Estimates, from a fitted model

Similarly, the ML-estimated temperature of fusion of AuPt4S4 is 1333 kelvin. Similarly, the ML-estimated temperature of fusion of GaMo is 1680 kelvin.